Estimated by a model fitted to DFT

Task: estimate the estimated r2SCAN result for the -2 state of Cu(Be) diffusing via V(Be) in BeO (wurtzite).
Answer: energy barrier for diffusion (excluding formation) 1.92 eV

Task: estimate the ML-r2SCAN result for Ge atom at an interstitial site, q = +2 in ZnS in F-43m (zinc-blende).
Answer: rate-limiting migration barrier 0.92 eV

Q: What does ML-r2SCAN give for Ga_Se bound to a nearest-neighbour Se vacancy in the +2 charge state in zinc-blende ZnSe?
A: The migration barrier is 1.74 eV.

Task: estimate the ML-predicted r2SCAN result for Ni substituting Al and migrating via a Al vacancy in fcc Al.
Answer: activation energy for migration 0.93 eV